Machine-learning estimates, not calculations

silicon, nearest-neighbor pair of a H atom at an interstitial site and a Se_Si substitution | ML-estimated HSE06 | defect-pair binding energy for Se_Si(0) + H_i(+1) → Se_Si–H_i(+1): 1.77 eV
α-quartz SiO2, Sn replacing a Si atom next to Y replacing a Si atom | ML-HSE06 | binding energy (positive if they attract) (between neutral defects): 0.27 eV
2H-WS2 [P63/mmc], zinc replacing a tungsten atom beside aluminum at a tungsten site | ML-estimated HSE06 | energy released by the reaction Al_W(-2) + Zn_W(-1) → Al_W–Zn_W(-3): -0.09 eV
ferroelectric orthorhombic HfO2, Ca on the Hf site next to a Sr atom occupying a Hf site | ML-HSE06 | binding energy of the pair in charge state -4: -0.6 eV